Estimated by a model fitted to DFT

We ran estimated HSE06 on a nearest-neighbor pair of a Li atom at an interstitial site and interstitial C in C (space group Fd-3m) (remark: shallow levels aren't counted) and found that its thermodynamic charge transition level (+1/0) from the valence band is 2.15 eV.

We ran surrogate HSE06 on the In_Si-V_Hf pair in hafnon, HfSiO4 and found that its binding energy (positive if they attract) (between neutral defects) is 1.99 eV.